Crystal; Theory; Remark; Separation work [J/m^2]
P4/nmm PbClF(001) on Pbca ZnAs(010); ML-r²SCAN+rVV10; this method failed a lab check; 0.33